Machine-learning estimates, not calculations

{"formula": "orthorhombic PdGe(011) on a cubic Mo3Ga(111) substrate", "xc": "ML-predicted r2SCAN+rVV10", "ideal work of separation [J/m^2]": 3.7}
{"formula": "monoclinic TaSe3(10-2) on an orthorhombic Pt2Ge3(201) substrate", "xc": "ML-predicted r2SCAN+rVV10", "ideal work of separation [J/m^2]": 1}
{"formula": "Im-3m Li(111) on Fm-3m Co(111)", "xc": "ML-predicted r2SCAN+rVV10", "ideal work of separation [J/m^2]": 2.1}
{"formula": "fcc Au(100) on a tetragonal AgGaSe2(103) substrate", "xc": "ML-predicted r2SCAN+rVV10", "remark": "this method failed a lab check: work of separation", "ideal work of separation [J/m^2]": 1.2}
{"formula": "hcp Er(10-10) on a grossite CaAl4O7(100) substrate", "xc": "ML-predicted r2SCAN+rVV10", "remark": "this method failed a lab check: work of separation", "ideal work of separation [J/m^2]": 1.8}
{"formula": "monoclinic MoO2(010) on a TiO2(100) [P42/mnm] substrate", "xc": "ML-predicted r2SCAN+rVV10", "remark": "this method failed a lab check: work of separation", "ideal work of separation [J/m^2]": 2}
{"formula": "Tl(0001) on an Al-ended Ta2AlC(0001) substrate", "xc": "ML-predicted r2SCAN+rVV10", "remark": "this method has passed no lab check, and failed one on pairs that react", "ideal work of separation [J/m^2]": 1.5}
{"formula": "hexagonal Nb3Se4(10-10) on a monoclinic NbSe3(001) substrate", "xc": "ML-predicted r2SCAN+rVV10", "ideal work of separation [J/m^2]": 1.4}
{"formula": "orthorhombic InGaN2(100) [wurtzite (11-20)] on a cubic IrP3(100) substrate", "xc": "ML-predicted r2SCAN+rVV10", "ideal work of separation [J/m^2]": 2}
{"formula": "cubic Fe(100) on a cubic ZnSe2(100) substrate", "xc": "ML-predicted r2SCAN+rVV10", "remark": "this method failed a lab check: work of separation", "ideal work of separation [J/m^2]": 2.3}
{"formula": "bcc Ra(110) on a tetragonal CuAlS2(101) substrate", "xc": "ML-predicted r2SCAN+rVV10", "remark": "this method failed a lab check: work of separation", "ideal work of separation [J/m^2]": 1}
{"formula": "P63/mcm Zr5Si3(0001) on Pm-3m FeCo(110)", "xc": "ML-predicted r2SCAN+rVV10", "ideal work of separation [J/m^2]": 3.8}
{"formula": "Pt(001) on an YF3(010) substrate", "xc": "ML-predicted r2SCAN+rVV10", "remark": "this method failed a lab check: a work of adhesion's change between two substrates", "ideal work of separation [J/m^2]": 0.5}
{"formula": "rhombohedral RbNdSe2(10-14) on a hexagonal Na3P(10-10) substrate", "xc": "ML-predicted r2SCAN+rVV10", "ideal work of separation [J/m^2]": 0.5}
{"formula": "rock-salt NaI(100) on a rhombohedral Ga3PO7(11-20) substrate", "xc": "ML-predicted r2SCAN+rVV10", "ideal work of separation [J/m^2]": 1.1}
{"formula": "P63/mmc Mg(10-11) on I-42d CuGaS2(101)", "xc": "ML-predicted r2SCAN+rVV10", "remark": "this method failed a lab check: work of separation", "ideal work of separation [J/m^2]": 1.3}